A machine-learned model estimated all of the following values to approximate the stated functional; they are not calculations or measurements. Some random noise has been added.

System: the defect in diamond cubic Si (Fd-3m) made by adding the Fe interstitial to a vacancy decorated with three Mg on adjacent substitutional sites; functional: ML-HSE06; incremental binding energy (separate cluster and interstitial minus the combined complex, all neutral): 2.6 eV.
System: Al(Si)–Li(Ge) in zinc-blende SiGe (F-43m, #216, chemically ordered alloy); functional: ML-HSE06; Eb for neutral defects (> 0 is attractive): 1.2 eV.
Here the total cluster binding energy for a monovacancy with three Te and one Se substituted in its first shell in elemental silicon-I (remark: all defects neutral) is given by ML-HSE06 as 11.1 eV.
Checked the ML-HSE06 pairing energy (> 0 is attractive) for neutral pair from neutral constituents for H on Si's site next to Pt on Ge's site in zinc-blende SiGe (F-43m, an ordered alloy) and got about 1.4 eV.
What does ML-HSE06 give for the interstitial trapping energy of interstitial F trapped by the vacancy-centred Be4V cluster in Si (remark: all defects neutral)? 3.7 eV.
When interstitial Cr attached to a vacant site bordered by two Bi in substitutional positions in Si-I is treated with ML-HSE06, the interstitial binding energy (relative to the existing neutral cluster and a distant neutral interstitial, positive if bound) is 2.09 eV.
For a complex of germanium-site tin and an interstitial chromium atom in zinc-blende SiGe (an ordered alloy), the ML-HSE06 binding energy of the complex for neutral defects (energy released on pairing) is about 0.1 eV.
